Formula & Space group & Case & Theory & Remark & ε(+1/0) − Ev [eV] \\
\hline
Mg3ZnS4 & P4/mmm & interstitial Mg & ML-DD-RSH-CAM & further charges may be stable & 3.16 \\
GeO2 & P3121 & F on O's site & ML-HSE06 & further charges may be stable & 4.20 \\
RbFeSe2 & C2/c & iron self-interstitial & ML-HSE06 & further charges may be stable & 1.49 \\
YGaO2Se & P2_1/m & selenium-site vacancy & ML-HSE06 & further charges may be stable & 1.56 \\
NaBaSbS3 & P2_1/c & selenium substituting for antimony & ML-r2SCAN with HSE06 band edges & further charges may be stable & 1.14 \\
orthorhombic silver aluminate & - & nitrogen substituting for oxygen & ML-r2SCAN with HSE06 band edges & further charges may be stable & 0.59 \\
InGaP2 & P-4m2 & phosphorus antisite on the indium site & ML-HSE06 & further charges may be stable & 1.13 \\
V2O3(SeO3)2 & P2_1/c & tungsten substituting for vanadium & ML-r2SCAN+rVV10 with HSE06 band edges & further charges may be stable & 2.41 \\
hafnium oxide & Pca2_1 & iron substituting for hafnium & ML-HSE06 & further charges may be stable & 0.59 \\
Ca2OS & P4/nmm & lanthanum substituting for calcium & ML-HSE06 & further charges may be stable & 3.98 \\
gallium antimonide & F-43m & antimony self-interstitial & ML-HSE06 & further charges may be stable & 0.28 \\
perovskite SrBiO3 & - & bismuth-site vacancy & ML-r2SCAN with HSE06 band edges & further charges may be stable & 0.59 \\